A fitted model's guesses (not first-principles results).

ML-r2SCAN run on Sr2Ir3RhGa4 (space group P-4m2) finished: energy width ΔE of the hyperbolic window = 0.00 eV